Surrogate-model predictions

We ran ML-predicted r2SCAN+rVV10 on Im3̄m Ta(111) covered by Fd3̄m YRh₂(111) and found that its work of separation (WoS) is 4.26 J/m².
We ran ML-predicted r2SCAN+rVV10 on P6/mmm ZrB₂(101̄1) covered by P6̄m2 TaN(101̄0) and found that its work of separation (WoS) is 2.81 J/m².
When R3̄c AlF₃(011̄2) covered by Fm3̄m Pb(110) is calculated with ML-predicted r2SCAN+rVV10 (remark: this method failed a lab check: work of separation), the work of separation (WoS) is 0.25 J/m².
We ran ML-predicted r2SCAN+rVV10 on Fm3̄m MgS(100) covered by P6/mmm MgB₂(101̄0) (remark: this method failed a lab check: work of separation) and found that its work of separation (WoS) is 1.05 J/m².
We ran ML-predicted r2SCAN+rVV10 on P3̄m1 Co₂AlSi₂(0001) covered by P6₃/mmc NbSe₂(0001) and found that its work of separation (WoS) is 0.85 J/m².
When Fm3̄m Cu(100) covered by P4/mmm NbIr(101) is calculated with ML-predicted r2SCAN+rVV10, the work of separation (WoS) is 3.93 J/m².
We ran ML-predicted r2SCAN+rVV10 on R3̄ Pd₂₀Te₇(112̄0) covered by I4/mcm Ta₂Ni(211) and found that its work of separation (WoS) is 4.28 J/m².
We ran ML-predicted r2SCAN+rVV10 on Im-3m W(111) on P6322 Ni3N(0001) and found that its work of separation (WoS) is 5.24 J/m².